ML-r2SCAN+rVV10 predicts that amorphous Te36As34Se30 (remark: a learned potential made the glass) has a Young modulus of 17.1 GPa.